Calculated results with some random noise added

We ran approximate r2SCAN on the +2 state of Zn in interstitial configuration in fluorite CaF2 and found that its migration enthalpy (in all three dimensions) is 2.18 eV.
When Sb_i, q = +3 in BeO (wurtzite) is calculated with approximate HSE06 (remark: In r2SCAN a form with the displaced host atom further from the guest, or the host further rearranged, lies up to 0.1 eV below the lowest compact form), the kinetic barrier to long-range diffusion (in all three dimensions) is 1.94 eV.
When Ti on interstitial sites in the +3 charge state in SnO2 [P42/mnm] (rutile, unpaired electrons: 1) is calculated with approximate r2SCAN (remark: At the lowest form or the saddle a carrier is only weakly bound, and spreads over much of the supercell), the migration barrier (along [0 0 1]) is 0.16 eV.
When interstitial N diffusion in Al2O3 [C2/m] (θ-phase, charge -3) is calculated with approximate r2SCAN, the migration barrier (along [0 1 0]) is 1.89 eV.
When interstitial Au atoms carrying total charge +1 in litharge-type SnO is calculated with approximate r2SCAN, the migration energy (within the (0 0 1) plane) is 0.06 eV.
We ran approximate r2SCAN on the +3 state of Cr interstitial in bixbyite Sc2O3 (unpaired electrons: 3) (remark: r2SCAN's barrier changed by -0.40 eV from the smaller supercell to the larger, so it may not be converged in the cell's size) and found that its energy barrier for diffusion (excluding formation) (in all three dimensions) is 2.14 eV.
We ran approximate HSE06 on the interstitial P atom with charge +5 in monoclinic HfO2 and found that its kinetic barrier to long-range diffusion (within the (1 0 0) plane) is 2.75 eV.
We ran approximate r2SCAN on the Ti interstitial, q = +2 in Ge (diamond-cubic, unpaired electrons: 2) and found that its long-range migration barrier (in all three dimensions) is 1 eV.